ML-r²SCAN+rVV10 predicts that a-S0.43Ta0.31Se0.26 (remark: a learned potential made the glass) has a density ρ of 6.79 g/cm^3.
ML-r²SCAN+rVV10 predicts that ZnCr2S4 (space group Fd-3m, No. 227) (remark: without LO-TO splitting) has a highest optical phonon frequency at Γ of 399 1/cm.
ML-r²SCAN+rVV10 gives bilayer Ta2AuS4 (remark: this method failed a lab check) a work of adhesion (Wad) of 0.399 J/m^2.
ML-r²SCAN+rVV10 with HSE06 band edges gives the P-6m2 MoP (10-11)/Pnma Ca3SiO (100) interface (remark: this method failed a lab check) a ΦBn of 0.71 eV.